{"compound": "HfH10C8Br2N4O2", "space_group": "C2/c", "method": "ML-r²SCAN+rVV10", "highest phonon frequency [cm-1]": 3470}